Rough figures, taken from calculations and perturbed at random

monoclinic Ga2O3, interstitial Li adjacent to a substitutional Zn impurity at the Ga site
functional: approximate HSE06
association energy (neutral pair from neutral constituents, positive if bound): 4.18 eV

monoclinic HfO2 (P2_1/c, no. 14), substitutional Y impurity at the Hf site adjacent to a substitutional Si impurity at the Hf site
functional: approximate HSE06
remark: the host may rearrange around Si_Hf–Y_Hf(+1)
association energy ((Si_Hf-Y_Hf) (q = +1) formed from Si_Hf (q = +1) + Y_Hf (q = 0), positive if bound): 1.06 eV

θ-Al2O3 (C2/m), F on O's site next to Mg on Al's site
functional: approximate HSE06
association energy (Fermi level in the middle of the gap, positive if bound): 1.15 eV

monoclinic ZrO2 (P21/c), Al on Zr's site next to Si on Zr's site
functional: approximate HSE06
association energy (Fermi level in the middle of the gap, positive if bound): 1.02 eV